Approximate values: calculated results with some random noise added.

Turning to SnSe2/ZrNCl bilayer, the approximate r²SCAN+rVV10 with HSE06 band edges conduction band discontinuity ΔE_c (positive if higher in the top layer) amounts to -0.28 eV.
With approximate HSE, the metastable charge-state transition level (-/2-) under the CBM for the N_O–Si_La center in A-La2O3 is 0.52 eV.
The approximate r²SCAN value of the energy for Si-site substitution in the Si0.75Ge0.25 interior with respect to the main interfacial site for Be substituting for Ge or Si at the Si/Si0.75Ge0.25(001) interface (impurity sheet density 1.66×10¹⁴ cm⁻²) (remark: the alloy is an ordered stand-in) is 0.03 eV.
For WTe2/WS2 bilayer, approximate r²SCAN+rVV10 with HSE06 band edges gives the conduction band discontinuity ΔE_c (positive if higher in the top layer) as about 0.24 eV.
Here the valence band discontinuity ΔE_v (positive if higher in the first layer) for the YScO3/LaxY1−xScO3 (x = 0.5) interface, strained to YScO3 (001) is given by approximate dielectric-dependent hybrid + spin-orbit coupling as -0.27 eV.
Checked the approximate HSE pairing energy for neutral defects (energy cost of separating the pair) for the Si_Hf–Ti_Hf center in monoclinic HfO2 (#14) and got about 0.10 eV.
Q: What is the approximate HSE charge-state transition level (+/-) referenced to the VBM for the V_O–H_i center in alpha-quartz SiO2 (#154)? A: about 5.0 eV.
The approximate r²SCAN value of the E_seg (from bulk Si) for GaP on Si(001) with N incorporated on Si sites at the interface (impurity sheet density 1.69×10¹⁴ cm⁻²) (remark: another sort of site lies lower) is about -0.49 eV.
When V_Ga-mediated Ca_Ga diffusion in wurtzite GaN (4- charge state) (remark: The guest and the vacancy have formal charges of one sign, so they may repel, and be kept together only by the definition) is treated with approximate HSE, the ΔE_m for migration in the (0 0 1) plane is about 2.41 eV.
Using approximate dielectric-dependent hybrid + spin-orbit coupling, we find that the valence band discontinuity ΔE_v (positive if higher in the first layer) for the PbHfO3/KTaO3 interface, strained to KTaO3 (001) is 0.95 eV.
The value we adopt for the approximate HSE pairing energy for neutral defects (energy cost of separating the pair) of the Si_Hf–W_Hf center in monoclinic HfO2 (#14) is about 0.15 eV.
Going by approximate HSE, the pairing energy for Si_Al[+] + Zn_Al[0] ⇌ (Si_Al-Zn_Al)[+] (energy cost of separating the pair) for the Si_Al–Zn_Al center in wurtzite AlN should be about 0.41 eV.
With the approximate r²SCAN functional, the diffusion activation energy Q for V_Ti-mediated Ag_Ti diffusion in hcp Ti works out to about 2.98 eV.
Approximate r²SCAN with HSE06 band edges puts the p-type Schottky barrier height for Os on BeTe(110) (remark: this method failed a lab check: a barrier's change between two contacts on one III–V crystal; this method failed a lab check: a barrier's change between two nitrides or other such compounds on Si or Ge) at about 0.80 eV.
For reference, the approximate HSE three-dimensional migration energy for Be migration by the interstitial mechanism in AlAs (F-43m, zinc-blende, charge +2) is 1.19 eV.
The approximate r²SCAN value of the highest solute-jump saddle-point energy E_sp for V_Ga-mediated Be_Ga diffusion in zinc-blende GaAs (4- charge state) (remark: The guest and the vacancy have formal charges of one sign, so they may repel, and be kept together only by the definition) is about 1.81 eV.
In approximate HSE06 + spin-orbit coupling, the conduction band discontinuity ΔE_c (positive if higher in the second layer) associated with the InxGa1−xP (x = 0.4375)/Al0.875Ga0.125As0.9375P0.0625 interface, strained to GaAs (110) is 0.0 eV.
The approximate HSE data give the pairing energy for Fermi level at the host's own trapped hole's level (energy cost of separating the pair) for the Na_Ca–V_Ca center in α-CaF2 (remark: the host may rearrange around Na_Ca–v_Ca(0); the host may rearrange around v_Ca(+1); a lower state of v_Ca(+1) may be missing) as 0.08 eV.
